Crystal; Space group; Method; Imaginary dielectric function ε2 (interband only) at 1.5 eV
YCu3V2; P6/mmm, No. 191; ML-r2SCAN; 26
Sr3YB24; Pmmm, No. 47; ML-r2SCAN; 0.7